Calculated results with some random noise added

baddeleyite (ZrO2), complex of Mg substituting for Zr and the O monovacancy at nearest-neighbour separation by approximate HSE06 → equilibrium binding energy at mid-gap 1.48 eV
4H-SiC (P63mc), P on Si's site next to vanadium (V, which isn't a vacancy) on Si's site by approximate HSE06 hybrid DFT → binding energy (positive if they attract) (P_Si(+1) + vanadium_Si(+1) → P_Si–vanadium_Si(+2)) -0.25 eV
m-HfO2, first-neighbour pair formed by In on the Hf sublattice and Ti on the Hf sublattice by approximate HSE06 → reaction energy gain for In_Hf(-1) + Ti_Hf(-1) → In_Hf–Ti_Hf(-2) -0.61 eV